Surrogate-model predictions

| compound | theory | remark | work of separation [J/m²] |
|---|---|---|---|
| cubic Ni (111) covered by cubic YIr$_{2}$ (111) | ML-predicted r2SCAN+rVV10 | - | 3.58 |
| cubic TiW (111) [bcc (111)] covered by cubic NbRh$_{3}$ (100) | ML-predicted r2SCAN+rVV10 | - | 5.31 |
| Na (110)/B-terminated aluminium diboride-type MgB$_{2}$ (10$\bar{1}$4) interface | ML-predicted r2SCAN+rVV10 | this method has passed no lab check, and failed one on pairs that react | 1.11 |
| cubic ZrRu (100) covered by tetragonal Zr$_{2}$Ni (211) | ML-predicted r2SCAN+rVV10 | - | 4.79 |
| tetragonal Ca$_{2}$ZnN$_{2}$ (001) covered by cubic CaS (100) | ML-predicted r2SCAN+rVV10 | - | 0.51 |
| orthorhombic ScSi (010) covered by cubic PrPt$_{2}$ (110) | ML-predicted r2SCAN+rVV10 | - | 3.16 |
| Pm-3n W(100) on Pm-3n V3Sn(100) | ML-predicted r2SCAN+rVV10 | - | 6.01 |
| monoclinic Sc$_{2}$Si$_{2}$O$_{7}$ (110) covered by hexagonal Hf$_{5}$Al$_{3}$N (10$\bar{1}$1) | ML-predicted r2SCAN+rVV10 | this method failed a lab check: work of separation | 1.5 |